At the ML-r²SCAN level, Ti₃VBi (C2/m, #12) shows a permittivity at 633 nm (ε1) of 6.5. According to ML-r²SCAN, LaVBi₄Os₂W₃ (R3m, #160) has a permittivity at 633 nm (ε1) of 14.3. At the ML-r²SCAN+rVV10 level, InGaSbSe (P-3m1, #164) shows a permittivity at 633 nm (ε1) of 14.9. At the ML-r²SCAN level, VFe4In (F-43m) shows a permittivity at 633 nm (ε1) of -0.8. According to ML-r²SCAN, Sc6In24Ni5Rh2 (C2/m) has a permittivity at 633 nm (ε1) of -2.7. At the ML-r²SCAN level, Pd₅GaAs (P4/mmm, #123) shows a permittivity at 633 nm (ε1) of -9.5. At the ML-r²SCAN+rVV10 level, LaCaSi2As2 (P4mm) shows a permittivity at 633 nm (ε1) of 6.4. According to ML-r²SCAN, Fe₃Ga (Fm-3m, #225) has a permittivity at 633 nm (ε1) of -3.8. At the ML-r²SCAN level, Y₂CuS₄ (P2₁/m, #11) shows a permittivity at 633 nm (ε1) of 6.2. At the ML-r²SCAN level, HfPtRh₂ (P6/mmm, #191) shows a permittivity at 633 nm (ε1) of 6.7. At the ML-r²SCAN level, Ta₂Au₃Cu (R-3m, #166) shows a permittivity at 633 nm (ε1) of -4.4. At the ML-r²SCAN+rVV10 level, Ca₃Au₂Bi₂ (Cmmm, #65) shows a permittivity at 633 nm (ε1) of -1.2. At the ML-r²SCAN level, LaPtCr₆ (P4/mmm, #123) shows a permittivity at 633 nm (ε1) of 3.5. According to ML-r²SCAN, Y9Al8In9Ni3Ge7 (P-62m) has a permittivity at 633 nm (ε1) of 3.9. According to ML-r²SCAN, Hf₂AgTeS₄ (Pm, #6) has a permittivity at 633 nm (ε1) of 7.4. At the ML-r²SCAN level, FeAs₄ (C2/m, #12) shows a permittivity at 633 nm (ε1) of 20.4. At the ML-r²SCAN level, La6N5 (C2/m) shows a permittivity at 633 nm (ε1) of 4.9. At the ML-r²SCAN level, ScHfCu₆ (Pmm2, #25) shows a permittivity at 633 nm (ε1) of -1.7. According to ML-r²SCAN, Y₄Sc₂Zn (P-6m2, #187) has a permittivity at 633 nm (ε1) of -0.1. According to ML-r²SCAN, Sc4CSeS2 (P2/m) has a permittivity at 633 nm (ε1) of 4.4. According to ML-r²SCAN, Ca₃Al₄Si₂ (P-62m, #189) has a permittivity at 633 nm (ε1) of 2.7. At the ML-r²SCAN level, Rh₂Pd₃Pt₄ (Fmmm, #69) shows a permittivity at 633 nm (ε1) of -23.3. At the ML-r²SCAN level, YAu₂Al₅ (Immm, #71) shows a permittivity at 633 nm (ε1) of 2.6. At the ML-r²SCAN+rVV10 level, Zr₃Al₂Zn₂ (C2/m, #12) shows a permittivity at 633 nm (ε1) of 1.8. At the ML-r²SCAN level, SrPdInPt (R3m, #160) shows a permittivity at 633 nm (ε1) of -5.6. According to ML-r²SCAN, Sr₄Ca₃Mg₆Ge₃Rh₇ (P4/m, #83) has a permittivity at 633 nm (ε1) of -2.6. According to ML-r²SCAN, Ba₄RhPt (P2₁/c, #14) has a permittivity at 633 nm (ε1) of -0.2. According to ML-r²SCAN+rVV10, iron telluride (P4/nmm, #129) has a permittivity at 633 nm (ε1) of 6.9. According to ML-r²SCAN, SrCu₃Al₂ (C222, #21) has a permittivity at 633 nm (ε1) of -5.5. At the ML-r²SCAN level, Cr₂TaFe (F-43m, #216) shows a permittivity at 633 nm (ε1) of 6.5. At the ML-r²SCAN level, YMgCu₄ (F-43m, #216) shows a permittivity at 633 nm (ε1) of -12.4. At the ML-r²SCAN level, HfPdAu (Cmcm, #63) shows a permittivity at 633 nm (ε1) of 10.3.